Y4B3C4 [No. 2]
functional: ML-r2SCAN
sunlight absorbed by an opaque piece: 64.0 %

BaIrGaZn [No. 160]
functional: ML-r2SCAN
interband ε2 (2 eV): 14.1

Co4OF6 [No. 19]
functional: ML-r2SCAN
largest harvesting figure: 0.23 GPa

Y2Zr2ScAl4P4Pd6 [No. 6]
functional: ML-r2SCAN
highest plasma frequency: 3.45 eV

Sr4YO5 [Pmmn]
functional: ML-r2SCAN
states at Fermi level: 0.115 per eV per atom

Ba10Ni8B12Rh25 [No. 6]
functional: ML-r2SCAN
elastic constant (C66): 46.0 GPa

Hf6In3Si2N [No. 129]
functional: ML-r2SCAN
vibrational free energy (100 K): 28.3 meV/atom

SbN2 [No. 2]
functional: ML-DD-r²SCANH
excess of the least direct gap over the band gap by DD-r2SCANH: 0.216 eV